| crystal | method | remark | conduction band lineup (second layer measured from the first layer) [eV] |
|---|---|---|---|
| junction between In$_{0.1875}$Al$_{0.3125}$Ga$_{0.5}$As and In$_{0.0625}$Al$_{0.9375}$P$_{0.625}$Sb$_{0.375}$ on In$_{0.25}$Ga$_{0.75}$As(110) | ML-HSE06 with spin–orbit coupling | this method failed a lab check | 0.1 |
| junction between InGaP (In fraction 0.3125) and AlAsP (P fraction 0.25) on GaAs(110) | ML-HSE06 with spin–orbit coupling | this method failed a lab check | -0.2 |
| junction between InP and GaAsSb (Sb fraction 0.125) on GaAs$_{0.875}$Sb$_{0.125}$(001) | ML-HSE06 with spin–orbit coupling | this method failed a lab check | 0.1 |
| junction between In$_{0.1875}$Al$_{0.1875}$Ga$_{0.625}$As$_{0.5}$Sb$_{0.5}$ and InAlAs (In fraction 0.25) on In$_{0.875}$Al$_{0.125}$As(001) | ML-HSE06 with spin–orbit coupling | this method failed a lab check | 0.3 |
| junction between In$_{0.1875}$Ga$_{0.8125}$As$_{0.25}$Sb$_{0.75}$ and HgZnSe (Hg fraction 0.5) on InP(001) | ML-HSE06 with spin–orbit coupling | this method failed a lab check | -0.8 |
| Hg0.3125Zn0.6875S0.375Te0.625/InP on InP(001) | ML-HSE06 with spin–orbit coupling | this method failed a lab check | 0.0 |
| junction between InGaAs (In fraction 0.125) and AlAsP (P fraction 0.5) on GaAs(001) | ML-HSE06 with spin–orbit coupling | this method failed a lab check | 0.0 |
| junction between SiGe (Ge fraction 0.96875) and SiGe (Ge fraction 0.5) on Ge(001) | ML-HSE06 with spin–orbit coupling | this method failed a lab check | -0.4 |
| Si/MgS on In0.375Ga0.625As(001) | ML-HSE06 with spin–orbit coupling | this method failed a lab check | 1.0 |
| junction between Cd$_{0.5625}$Mg$_{0.4375}$Se$_{0.6875}$Te$_{0.3125}$ and CdS$_{0.375}$Se$_{0.375}$Te$_{0.25}$ on InAs(110) | ML-HSE06 with spin–orbit coupling | this method failed a lab check | -0.5 |
| junction between InGaAs (In fraction 0.5625) and In$_{0.625}$Al$_{0.375}$As$_{0.25}$P$_{0.75}$ on InAs(001) | ML-HSE06 with spin–orbit coupling | this method failed a lab check | 0.7 |
| Al0.25Ga0.75As/GaAs0.75P0.25 on GaAs(001) | ML-HSE06 with spin–orbit coupling | this method failed a lab check | 0.0 |